Learned estimates of DFT results for real and hypothetical materials (not calculations):

Formula & Method & γ_int [J m-2] \\
\hline
AuGa2/SiGe(100) Schottky junction & ML-r2SCAN & 0.75 \\
RuGa/AlGaN2(10-10) Schottky junction & ML-r2SCAN & 1.88 \\
YIn/Ga2AsP(110) Schottky junction & ML-r2SCAN & -0.87 \\
Zr on InGaP2(001) & ML-r2SCAN & -2.30 \\
Y5Ge3/AlGaSb2(110) Schottky junction & ML-r2SCAN & -0.26 \\
CaSi/InP(100) Schottky junction & ML-r2SCAN & -0.45 \\
Ni2Si/AlN(0001) Schottky junction & ML-r2SCAN & 2.44 \\
Ti2AlC/SiGe(110) Schottky junction & ML-r2SCAN & -0.17 \\
Rh2Si/3C-SiC(100) Schottky junction & ML-r2SCAN & 1.39 \\
Nb3In/ZnTe(110) Schottky junction & ML-r2SCAN & 0.82 \\
ScNi/6H-SiC(000-1) Schottky junction & ML-r2SCAN & 1.08 \\
Au3In/Ga2AsSb(110) Schottky junction & ML-r2SCAN & 0.31 \\